# Neural-network predictions for known or invented materials (not simulated directly)

At the ML-r2SCAN level, a-Ta–Si–Mg–O–N (15.9 at.% Ta, 12.4 at.% Si, 7.1 at.% Mg, 50.4 at.% O and 14.2 at.% N) (remark: a learned potential made the glass) shows an estimated gap with tail states of 2.80 eV.
At the ML-r2SCAN level, monoclinic GaOF (space group P2_1/c) shows a mean electron mass of 0.37 electron masses.
At the ML-PBEsol level, the cubic Au2HfAl (311) surface (space group Fm-3m) shows a work function of 4.30 eV.
According to ML-r2SCAN, the (100) surface of MnFe4Ru (space group F-43m) has a work function of 4.04 eV.
According to ML-r2SCAN+rVV10, a cubic KMnF3(110)/cubic SrTiO3(110) junction (remark: this method failed a lab check) has a work of separation of 1.96 J/m².
At the ML-r2SCAN level, triclinic Ba2CdF6 (space group P-1) shows a hole mass of 7.6 m_e.
According to an ML model of a dielectric-dependent hybrid + SOC, the Ag0.5K0.5TaO3/CaSn0.5Hf0.5O3 interface (substrate: K0.5Ag0.5NbO3(001)) (remark: this method failed a lab check) has an electron barrier from the first layer into the second of 2.51 eV.
According to ML-r2SCAN, MoTa in contact with HfO2, with 2 interfacial O atoms per nm² (remark: a learned potential made the glass; this method failed a lab check) has an effective work function of 3.94 eV.